hafnium oxide with a crystalline Bi3Pt overlayer | ML-DFT-r2SCAN (remark: a learned potential made the glass; this method failed a lab check) | effective work function 4.47 eV
silica with a VTi overlayer | ML-DFT-r2SCAN (remark: a learned potential made the glass; this method failed a lab check) | effective work function 3.79 eV
zirconia with a V3Ta overlayer | ML-DFT-r2SCAN (remark: a learned potential made the glass; this method failed a lab check) | effective work function 3.91 eV
hafnium oxide with an IrMo overlayer | ML-DFT-r2SCAN (remark: a learned potential made the glass; this method failed a lab check) | effective work function 4.20 eV
crystalline MoPd on amorphous SiO2 | ML-DFT-r2SCAN (remark: a learned potential made the glass; this method failed a lab check) | effective work function 4.52 eV
alumina with an Al3Au overlayer | ML-DFT-r2SCAN (remark: a learned potential made the glass; this method failed a lab check) | effective work function 3.65 eV
crystalline Hf3ZrC4 on amorphous Al2O3 | ML-DFT-r2SCAN (remark: a learned potential made the glass; this method failed a lab check) | effective work function 4.57 eV
hafnium oxide with a crystalline TaTi overlayer, with 2 interfacial O atoms per nm² | ML-DFT-r2SCAN (remark: a learned potential made the glass; this method failed a lab check) | effective work function 3.71 eV
hafnium oxide with a crystalline OsW overlayer, with 2 interfacial O atoms per nm² | ML-DFT-r2SCAN (remark: a learned potential made the glass; this method failed a lab check) | effective work function 4.46 eV
zirconia with a Pd3Sr overlayer | ML-DFT-r2SCAN (remark: a learned potential made the glass; this method failed a lab check) | effective work function 4.06 eV
zirconia with a Pt3Nb overlayer, with 7 interfacial O atoms per nm² | ML-DFT-r2SCAN (remark: a learned potential made the glass; this method failed a lab check) | effective work function 5.35 eV
crystalline Sr3Al on amorphous ZrO2 | ML-DFT-r2SCAN (remark: a learned potential made the glass; this method failed a lab check) | effective work function 3.50 eV